Estimates for ideal, clean interfaces

| crystal | method | remark | work of separation [J/m²] |
|---|---|---|---|
| Pm-3m HoMg(100) on P4/mmm PdHg(111) | ML-predicted r2SCAN+rVV10 | - | 3.36 |
| Pm-3m YPd3(111) on R3m NiS(11-20) | ML-predicted r2SCAN+rVV10 | - | 2.18 |
| Sb(0001)/Ir(110) interface | ML-predicted r2SCAN+rVV10 | - | 2.54 |
| F-43m ScPtSb(110) on Pnma SnSe(100) | ML-predicted r2SCAN+rVV10 | - | 0.97 |
| Ti5Si3(0001)/Cu2SnTe3(101) interface | ML-predicted r2SCAN+rVV10 | - | 2.63 |
| interface between Li(110) and SiO2(0001) (quartz type) | ML-predicted r2SCAN+rVV10 | this method failed a lab check: a work of adhesion's change between two substrates | 0.49 |
| P4/mmm MnPt(101) on P4/nmm PrOCl(001) | ML-predicted r2SCAN+rVV10 | this method failed a lab check: work of separation | 0.5 |
| β-Co(100)/Nb5Si3(110) interface | ML-predicted r2SCAN+rVV10 | - | 4.41 |
| YbIn(100)/Pd3S(001) interface | ML-predicted r2SCAN+rVV10 | - | 3.21 |
| interface between CuAu(101) and rutile-structured RuO2(101) | ML-predicted r2SCAN+rVV10 | this method has passed no lab check, and failed one on pairs that react | 1.52 |
| Sr(10-10)/Cr(100) interface | ML-predicted r2SCAN+rVV10 | - | 1.45 |
| Ni3Sn4(20-1)/ZrTe5(010) interface | ML-predicted r2SCAN+rVV10 | - | 0.75 |
| P63/mmc PtSn(10-10) on P-3m1 La2O3(0001) | ML-predicted r2SCAN+rVV10 | this method failed a lab check: work of separation | 0.69 |
| Cd(0001) on WO3(010) (monoclinic tungsten trioxide structure) | ML-predicted r2SCAN+rVV10 | this method failed a lab check: a work of adhesion's change between two substrates | 0.49 |
| interface between Ti(0001) and rhenium trioxide-structured ReO3(110) | ML-predicted r2SCAN+rVV10 | this method has passed no lab check, and failed one on pairs that react | 5.16 |
| I4/mcm Co2B(101) on Pm-3m LaSn3(100) | ML-predicted r2SCAN+rVV10 | - | 2.84 |
| MoN(10-10)/MgBe2N2(10-11) interface | ML-predicted r2SCAN+rVV10 | this method failed a lab check: work of separation | 1.39 |
| I4/mmm Ba2ZrO4(001) on I4mm Pb2ZrTiO6(110) [perovskite (100)] | ML-predicted r2SCAN+rVV10 | - | 2.69 |
| Pt2Ge(10-10)/LuRh2(110) interface | ML-predicted r2SCAN+rVV10 | - | 3.96 |
| Rh2P(110)/ZrGe(110) interface | ML-predicted r2SCAN+rVV10 | - | 3.16 |
| TbZn(100)/Co2Si(001) interface | ML-predicted r2SCAN+rVV10 | - | 3.68 |
| P6/mmm CoSn(20-21) on P-6m2 WC(11-20) | ML-predicted r2SCAN+rVV10 | - | 3.41 |
| WC(11-20)/Bi2Al4O9(010) interface | ML-predicted r2SCAN+rVV10 | this method failed a lab check: work of separation | 1.36 |
| Nb(110)/Ca3AsN(100) interface | ML-predicted r2SCAN+rVV10 | this method failed a lab check: work of separation | 1.48 |
| Pm-3m FeNi3(100) on Pm-3m TiTc(100) | ML-predicted r2SCAN+rVV10 | - | 4.85 |
| Fm-3m ZrB12(110) on I41/amd TiO2(101) | ML-predicted r2SCAN+rVV10 | this method failed a lab check: work of separation | 2 |
| Pmmn RuB2(001) on P63/mmc Dy(0001) | ML-predicted r2SCAN+rVV10 | - | 4.02 |
| Fm-3m VN(100) on P63/mmc WSe2(0001) | ML-predicted r2SCAN+rVV10 | this method failed a lab check: work of separation | 0.62 |
| Sm(0001)/MoP(0001) interface | ML-predicted r2SCAN+rVV10 | - | 3.98 |
| Pd3Te2(010)/Hf3Si2(111) interface | ML-predicted r2SCAN+rVV10 | - | 3.12 |
| LaNi2(100)/Nb2B3(010) interface | ML-predicted r2SCAN+rVV10 | - | 3.45 |
| Fddd TiGe2(111) on P63/mmc NiAs(10-10) | ML-predicted r2SCAN+rVV10 | - | 1.79 |